Estimates, from a fitted model

compound | ML-estimated formation enthalpy per atom [eV/atom]
Mg2HfF8 | -3.96
Cu2P | -0.13
LaHoBr6 | -2.26
AlSiMo | -0.44
La3Sb | -0.77
MgAu2 | -0.43
ZrCd | -0.18
Lu5Cl2O12 | -2.62